Rough figures, taken from calculations and perturbed at random

{"compound": "aluminum nitride", "system": "pair made of a Ga-for-Al substitution and a Ti-for-Al substitution", "method": "approximate HSE06 hybrid DFT", "complex binding energy (E_F at the VBM, energy released on pairing) [eV]": -0.14}
{"compound": "ordered Hf0.5Zr0.5O2", "space_group": "No. 7", "system": "pair made of a Ti-for-Hf substitution and an Y-for-Zr substitution, chemically ordered alloy", "method": "approximate HSE06 hybrid DFT", "complex binding energy ((Ti_Hf-Y_Zr) (q = -2) from Ti_Hf (q = -1) + Y_Zr (q = -1), energy released on pairing) [eV]": 0.03}
{"compound": "ferroelectric orthorhombic hafnium oxide", "system": "pair made of a Ta-for-Hf substitution and a Zr-for-Hf substitution", "method": "approximate HSE06 hybrid DFT", "complex binding energy ((Ta_Hf-Zr_Hf) (q = 0) from Ta_Hf (q = 0) + Zr_Hf (q = 0), energy released on pairing) [eV]": -0.06}
{"compound": "4H-SiC", "space_group": "P63mc", "system": "Cl on C's site next to interstitial O", "method": "approximate HSE06 hybrid DFT", "complex binding energy ((Cl_C-O_i) (q = +1) from Cl_C (q = +1) + O_i (q = 0), energy released on pairing) [eV]": 3.62}
{"compound": "corundum (alumina)", "system": "pair made of a Si-for-Al substitution and a missing O atom", "method": "approximate HSE06 hybrid DFT", "remark": "Si_Al–v_O can rearrange into a lower defect", "complex binding energy ((Si_Al-v_O) (q = +3) from Si_Al (q = +1) + v_O (q = +2), energy released on pairing) [eV]": -0.47}